These calculated values have been blurred a little, so none is exact

Re on Mo's site next to interstitial H in 2H-MoS2 (P63/mmc) was studied in approximate HSE06 hybrid DFT (remark: the donor level of Re_Mo is probably too deep), where its E<sub>bind</sub> ((Re<sub>Mo</sub>–H<sub>i</sub>)<sup>×</sup> formed from Re<sub>Mo</sub><sup>×</sup> + H<sub>i</sub><sup>×</sup>, energy released on pairing) equals 0.75 eV. Within approximate HSE06 hybrid DFT, Au migration by the interstitial mechanism in TiO2 (P42/mnm) (rutile, charge +1) is found to have a barrier to migration in the [0 0 1] direction of 0.3 eV.